compound; space group; system; theory; remark; result
film of Co3Lu on Al2O3, with 7 O/nm² at the interface; -; -; ML-r²SCAN; "a learned potential made the glass; this method failed a lab check"; metal gate effective work function 4.07 eV
CuO6SbYZn; P-1; -; ML-r²SCAN; -; valence-band hole effective mass 8.1 m_0
Nb2O6Sr; R3m; -; ML-r²SCAN; -; εs 58.9
C22H20N6O10Zn; P-1; -; ML-r2SCAN+rVV10; -; valence-band hole effective mass 11.1 m_0
Nb3Rh contact on β-Ga2O3(100); -; -; ML-r2SCAN with HSE06 band edges; this method failed a lab check; n-type Schottky barrier 0.25 eV
La-doped SiO2 glass (16 cation % La); -; -; ML-r²SCAN; a learned potential made the glass; predicted bandgap energy with band tails included 4.56 eV
In4Sb2Te3; Cc; -; ML-r2SCAN+rVV10; -; CBM effective mass 0.082 m_0
Mg3O12Pd2Sc2Si; P21; at a temperature of 300 K; ML-r²SCAN; -; κL (isotopically pure) 7.7 W/(m K)